According to ML-r2SCAN meta-GGA, HfZn2NiRu2In3 [Amm2] has a reflectivity for light of wavelength 633 nm of 52.9 %.

At the ML-r2SCAN+rVV10 level, ordered Ba0.5Sr0.5PdAs [P-3m1, no. 164] shows a reflectivity for light of wavelength 633 nm of 45.5 %.

According to ML-r2SCAN meta-GGA, ordered Ba0.5Sr0.5Pt5 [Pmmm, no. 47] has a reflectivity for light of wavelength 633 nm of 63.9 %.

At the ML-r2SCAN meta-GGA level, Pt3Ni2Ta [P2_1/m, no. 11] shows a reflectivity for light of wavelength 633 nm of 57.5 %.

According to ML-r2SCAN meta-GGA, Au2Ir9FeV2Mn6La [P4/nmm, no. 129] has a reflectivity for light of wavelength 633 nm of 59.6 %.

According to ML-r2SCAN meta-GGA, Pt2RuMg3Ca3 [P-62m, no. 189] has a reflectivity for light of wavelength 633 nm of 60.8 %.

According to ML-r2SCAN meta-GGA, Mg2TiPd8 [C2/m] has a reflectivity for light of wavelength 633 nm of 63.5 %.

At the ML-r2SCAN meta-GGA level, SnGa7Te2 [I4/mmm, no. 139] shows a reflectivity for light of wavelength 633 nm of 71.3 %.

According to ML-r2SCAN meta-GGA, ordered Sr2Y3Mg1.5Zn0.5Mo [R3m, no. 160] has a reflectivity for light of wavelength 633 nm of 56.1 %.

At the ML-r2SCAN+rVV10 level, Bi4Sc5Te [Immm, no. 71] shows a reflectivity for light of wavelength 633 nm of 43.2 %.

At the ML-r2SCAN meta-GGA level, K7Sr [Fm-3m, no. 225] shows a reflectivity for light of wavelength 633 nm of 85.7 %.

At the ML-r2SCAN meta-GGA level, Al4BaGe6 [I-42m, no. 121] shows a reflectivity for light of wavelength 633 nm of 51.0 %.